Formula, Space group, Method, Cohesive energy Ec including the spin-orbit interaction [eV/atom]
Zr6NbAu5, Cmmm, ML-DFT-r2SCAN, 5.30
ordered Ba0.75Sr2.25MgPt2, Pm, ML-DFT-r2SCAN, 3.62
Sr2TiGeO6, Fm-3m, ML-DFT-r2SCAN, 5.87
Nb4AuN2Al, P-6m2, ML-DFT-r2SCAN, 6.11
Hf-Ga-Ni-Ag compound HfGaNiAg, Pmmm, ML-DFT-r2SCAN, 4.33
Hf5Ti5C6, Amm2, ML-DFT-r2SCAN, 7.03
zirconium phosphide Zr2P, Pnma, ML-DFT-r2SCAN, 6.06
Th2Cr3Ga3Ni20Pd, P4/mmm, ML-DFT-r2SCAN, 4.55
La-Pt-Ag-Ga compound LaPtAg2Ga, Cm, ML-DFT-r2SCAN, 4.08
LaAlSn, Pnma, ML-DFT-r2SCAN, 4.16
magnesium indium germanide Mg3In4Ge2, C2/c, ML-DFT-r2SCAN, 2.42
Ta-Pd compound TaPd4, I4/m, ML-DFT-r2SCAN, 5.22
SrLaBi2Sb2Te2Se14, P2_1/c, ML-r²SCAN+rVV10, 3.24
Na4H2IBr, P2/m, ML-r²SCAN+rVV10, 2.39
lanthanum platinum iridium silicide LaPtIrSi2, I-4m2, ML-DFT-r2SCAN, 6.02
cesium iridium telluride Cs4Ir6Te13, C2/c, ML-r²SCAN+rVV10, 3.68
Hf3Mg6Zn3Ga3P4, Cm, ML-r²SCAN+rVV10, 3.58
Ti-Ta-Rh compound Ti5Ta2Rh, Fmm2, ML-DFT-r2SCAN, 5.62
Ti-Ru-Ni-Al compound TiRuNiAl, F-43m, ML-DFT-r2SCAN, 5.43
Pd-Pt-Zn compound PdPtZn, Cm, ML-DFT-r2SCAN, 4.05
strontium magnesium bismuth hydride SrMgBiH, P4/nmm, ML-DFT-r2SCAN, 2.57
As3O4F, P2/c, ML-DFT-r2SCAN, 4.01
TlOH, R3m, ML-DFT-r2SCAN, 2.93
titanium tantalum oxide Ti4TaO5, P4/mmm, ML-DFT-r2SCAN, 6.63